Surrogate-model predictions

According to estimated r2SCAN+rVV10, C2/m Nb6C5(021) on P4mm BaTiO3(110) (remark: this method failed a lab check: work of separation) has an interface separation energy of 1.86 J/m².
At the estimated r2SCAN+rVV10 level, a Ni3C(01-12)/Ag3Sn(001) stack shows an interface separation energy of 2.83 J/m².
At the estimated r2SCAN+rVV10 level, a Mg(0001)/DyH2(111) stack shows an interface separation energy of 1.05 J/m².
According to estimated r2SCAN+rVV10, an YCo5(10-10)/Pd3Sn(111) stack has an interface separation energy of 3.04 J/m².
According to estimated r2SCAN+rVV10, a Pr2O2S(0001)/CaF2(111) stack has an interface separation energy of 1.34 J/m².
At the estimated r2SCAN+rVV10 level, Fm-3m Au(100) on Pmmn TaNi3(010) shows an interface separation energy of 3.6 J/m².
According to estimated r2SCAN+rVV10, P-62m Pd2Si(10-10) on Pa-3 MgSe2(110) (remark: this method failed a lab check: work of separation) has an interface separation energy of 1.68 J/m².
At the estimated r2SCAN+rVV10 level, F-43m BN(110) on Pnma Ba3GeO(010) shows an interface separation energy of 0.85 J/m².
At the estimated r2SCAN+rVV10 level, a hexagonal YSi2(11-20)/Sc5Si3(0001) stack shows an interface separation energy of 2.36 J/m².
At the estimated r2SCAN+rVV10 level, P63mc GaN(10-10) on F-43m AlAs(110) shows an interface separation energy of 1.41 J/m².
According to estimated r2SCAN+rVV10, a TaB2(10-11)/SrCaSi(001) stack (remark: this method failed a lab check: work of separation) has an interface separation energy of 1.82 J/m².
At the estimated r2SCAN+rVV10 level, a RuO2(101)/La10Si8O3(10-10) stack shows an interface separation energy of 3.03 J/m².
According to estimated r2SCAN+rVV10, C49-type HfSi2(101) with a Pd(111) overlayer (remark: this method has passed no lab check, and failed one on pairs that react) has a work of interfacial separation per unit area of 4.18 J/m².
According to estimated r2SCAN+rVV10, a BaNb4O6(001)/hexagonal Co(0001) stack has an interface separation energy of 1.75 J/m².
At the estimated r2SCAN+rVV10 level, La(111) on SnO2(110) (rutile structure) (remark: this method failed a lab check: a work of adhesion's change between two substrates) shows a work of interfacial separation per unit area of 3.16 J/m².
At the estimated r2SCAN+rVV10 level, a hexagonal Co(0001)/NiSb2(010) stack shows an interface separation energy of 2.03 J/m².
According to estimated r2SCAN+rVV10, P4/mmm MnIr(101) on P-3m1 CaCd2Sb2(0001) (remark: this method failed a lab check: work of separation) has an interface separation energy of 1.9 J/m².
According to estimated r2SCAN+rVV10, Pd(111) on V-ended V3Si(111) (A15 structure) (remark: this method has passed no lab check, and failed one on pairs that react) has a work of interfacial separation per unit area of 4.61 J/m².
According to estimated r2SCAN+rVV10, a Mg2Ge(111)/RbHoS2(0001) stack has an interface separation energy of 0.23 J/m².
According to estimated r2SCAN+rVV10, a Ta5B6(010)/Zr(0001) stack has an interface separation energy of 5.44 J/m².
At the estimated r2SCAN+rVV10 level, a ZrRh3(100)/Si(100) stack (remark: this method failed a lab check: work of separation) shows an interface separation energy of 5.63 J/m².
At the estimated r2SCAN+rVV10 level, a TbMg(110)/CuGaSe2(110) stack (remark: this method failed a lab check: work of separation) shows an interface separation energy of 1.98 J/m².
At the estimated r2SCAN+rVV10 level, a TiW(100) [bcc (100)]/KI(100) stack (remark: this method failed a lab check: work of separation) shows an interface separation energy of 0.47 J/m².
At the estimated r2SCAN+rVV10 level, a CoGa3(100)/KCl(110) stack (remark: this method failed a lab check: work of separation) shows an interface separation energy of 0.51 J/m².